Predictions of a model fitted to DFT for real and hypothetical materials:

Within ML-HSE, AgYPb2Se6 [C2/c] is found to have a predicted lowest direct energy gap with spin–orbit effects of 0.9 eV.
Within ML-r²SCAN, Ru2SrGe2 [Fddd] is found to have an unscreened intraband plasma energy of 1.6 eV.